ML-r²SCAN+rVV10 with HSE06 band edges gives ML platinum disulfide/antimony(0001) (remark: this method failed a lab check) an electron Schottky barrier of 0.4 eV.